Estimated by a model fitted to DFT

polar orthorhombic HfO2, Be on Hf's site next to interstitial H by ML-predicted HSE06 (remark: shallow levels aren't counted) -> +2/+1 ionization level above the VBM 0.62 eV